Estimates for ideal, clean interfaces

compound & method & remark & ideal work of separation [J m-2] \\
\hline
Fm-3m Al(111) on I4/mmm HfH2(112) & estimated r2SCAN+rVV10 & - & 2.14 \\
NaCl (110) with a Rh (111) overlayer & estimated r2SCAN+rVV10 & this method failed a lab check: a work of adhesion's change between two substrates & 0.61 \\
TaB (010)/TmIn3 (111) stack & estimated r2SCAN+rVV10 & - & 3.47 \\
rhombohedral Al2O3 (01-12)/PbTe (111) stack & estimated r2SCAN+rVV10 & - & 0.47 \\
Mn3Ga (001)/SrCN2 (01-12) stack & estimated r2SCAN+rVV10 & this method failed a lab check: work of separation & 0.7 \\
PdCoO2 (0001)/ZnO (10-10) stack & estimated r2SCAN+rVV10 & this method failed a lab check: work of separation & 2.38 \\
ZnCr2O4 (100)/AlInP2 (001) [zincblende (100)] stack & estimated r2SCAN+rVV10 & - & 2.19 \\
ZrSi2 (021)/Ti2O (10-10) stack & estimated r2SCAN+rVV10 & - & 3.94 \\
ZrC (100)/CuAu3 (111) stack & estimated r2SCAN+rVV10 & - & 2.18 \\
VN (100)/RbTbSe2 (10-11) stack & estimated r2SCAN+rVV10 & this method failed a lab check: work of separation & 0.43 \\
La2BiO2 (101)/ZrSi2 (010) stack & estimated r2SCAN+rVV10 & - & 1.92 \\
hexagonal La (0001)/ScAl3N4 (010) [wurtzite (11-20)] stack & estimated r2SCAN+rVV10 & this method failed a lab check: work of separation & 1.88 \\
K2O (111)/Na3Sb (0001) stack & estimated r2SCAN+rVV10 & - & 0.54 \\
Fd-3m Pd13Te3(111) on Im-3m W(110) & estimated r2SCAN+rVV10 & - & 4.45 \\
Pnma MoGe2(101) on Cmcm ZrGe2(010) & estimated r2SCAN+rVV10 & - & 2.6 \\
Pt (111)/Nb3Au (111) stack & estimated r2SCAN+rVV10 & - & 5.27 \\
ZrN (100)/ZnF2 (110) stack & estimated r2SCAN+rVV10 & this method failed a lab check: work of separation & 1.49 \\
FeAl3Si2 (100)/VB2 (10-12) stack & estimated r2SCAN+rVV10 & - & 3.34 \\
Na(110) on TiAl-ended Ti3AlN(111) (antiperovskite structure) & estimated r2SCAN+rVV10 & this method has passed no lab check, and failed one on pairs that react & 1.23 \\
Fm-3m Ca(111) on P4/mcc NbTe4(100) & estimated r2SCAN+rVV10 & - & 1.99 \\
MoB2 (01−12) with an Al (111) overlayer & estimated r2SCAN+rVV10 & this method has passed no lab check, and failed one on pairs that react & 3.03 \\
NbIr (110)/Li3N (11-20) stack & estimated r2SCAN+rVV10 & this method failed a lab check: work of separation & 3.13 \\
R-3c Ni3C(10-14) on R-3m LiPb(10-11) & estimated r2SCAN+rVV10 & - & 2.65 \\
Pna21 ZnGeN2(010) on Pbcn MgNb2O6(100) & estimated r2SCAN+rVV10 & - & 1.53 \\